{"compound": "Hf₀.₉Al₀.₁O₁.₁₉N₀.₅₁ gate dielectric on indium antimonide", "method": "ML-r²SCAN with hybrid band edges", "remark": "a learned potential made the glass; this method failed a lab check", "conduction band offset of Hf₀.₉Al₀.₁O₁.₁₉N₀.₅₁ with respect to InSb [eV]": 2.7}
{"compound": "amorphous La0.5Si0.5O1.5N0.17 on GaN", "method": "ML-r²SCAN with hybrid band edges", "remark": "a learned potential made the glass; this method failed a lab check", "conduction band offset of La₀.₅Si₀.₅O₁.₅N₀.₁₇ with respect to GaN [eV]": 2.5}